Values estimated by a neural network for known or invented materials (not calculations):

crystal	space group	case	functional	remark	result
1L-InSe on a Ni(111) electrode	-	-	ML-r2SCAN+rVV10 with HSE06 band edges	this method failed a lab check	electron barrier 0.4 eV
SmNiBa2	P4/nmm	(111)-oriented surface	ML-r²SCAN	-	surface energy 0.4 J/m²
amorphous Al58Si42 oxynitride with 30% N	-	-	an ML model of a learned potential	-	density 2.8 g/cm³
amorphous Sb47La30Al16Ta7 oxide	-	-	ML-r²SCAN	a learned potential made the glass	predicted gap with tail states 3.3 eV
Sr2SiAg4GeS8	I-42m	-	ML-r²SCAN	-	electronic permittivity 6.0
TaBa2	Cmcm	(010)-oriented surface	ML-PBEsol	-	surface energy 0.3 J/m²
amorphous Fe81B14Zr5	-	-	ML-r²SCAN	a learned potential made the glass	density 7.4 g/cm³
Cs4OCl2	I4/mmm	-	ML-r²SCAN	-	shear modulus 6 GPa
amorphous Sr0.56Al0.34Y0.1O0.96N0.17	-	-	ML-r²SCAN	a learned potential made the glass	predicted gap with tail states 2.5 eV
fcc platinum	-	Ge at infinite dilution	ML-r²SCAN	-	heat of solution from its element -0.7 eV
Zn10Cu5Ni6IrAu2	P4/nbm	neutral missing Au atom, Au-rich	ML-r²SCAN	-	formation energy 0.8 eV
amorphous HfO2-Y2O3-SiO2 (molar ratio 80.7:10.5:8.8)	-	-	ML-r2SCAN+rVV10	a learned potential made the glass	formation energy -3.7 eV/atom
La3In7	C2/m	-	ML-r²SCAN	-	plasma frequency 3.2 eV
LuBiO3	C2/c	Mg dopant on a Lu site	ML-r2SCAN with HSE06 band edges	further charges may be stable	transition level above valence band (+1/0) 0.5 eV
Ca7Ti15Ni2O40	R32	-	ML-HSE06	-	electronic permittivity 4.5
In0.9375Al0.0625As0.875Sb0.125/HgZnTe (Hg content 6.25%) on GaSb(001)	-	-	ML-HSE06 + SOC	this method failed a lab check	electron barrier from the first layer into the second 1.4 eV
SbNi2Pd	I4/mmm	-	ML-r²SCAN	-	bulk modulus 173 GPa
Ti(AsO4)F	C2/c	-	ML-HSE06	-	predicted band gap 4.6 eV
Ag6Al7O12	P-31m	-	ML-r²SCAN	-	plasma frequency 2.7 eV
Gd2YO3BrF2	P-3m1	(0001)-oriented surface	ML-r2SCAN+rVV10	-	ionization potential 7.5 eV
LiInHfS3	Cmcm	-	ML-r²SCAN	-	hole mass 0.5 m_e
BaSb2O4	Pnma	(100) surface	ML-r²SCAN	-	ionization potential 5.0 eV
amorphous SiO2/HfO2 with an oxide layer of 75% Tl and 25% Y	-	-	ML-r²SCAN	a learned potential made the glass; this method failed a lab check; the HfO2 is largely crystalline	threshold shift -1.02 V
Ho4GaSbS9	Aea2	-	ML-r²SCAN	-	electronic permittivity by r2SCAN 7.0
β-calcium tetraborate	-	-	ML-HSE06	-	formation energy -2.7 eV per atom
NiAl(110) on BaO(001) (rock salt structure)	-	-	ML-r2SCAN+rVV10	this method failed a lab check	work of separation 1.0 J/m²
TaNi6Cu5	P2/m	(101)-oriented surface	ML-r²SCAN	-	work function 4.7 eV
amorphous Y76Zr19Li5 oxide	-	-	ML-r2SCAN+rVV10	a learned potential made the glass	density 5.1 g/cm³
AuGe5Sn4	R-3m	-	ML-r²SCAN	-	predicted band gap 0.0 eV
amorphous Se41S32Sb21Si6	-	-	an ML model of a learned potential	-	density 4.0 g/cm³
CaV2	Cmcm	-	ML-r²SCAN	-	plasma frequency 2.3 eV
Sr3SnS4	I-43m	-	ML-HSE06	-	electronic permittivity 5.7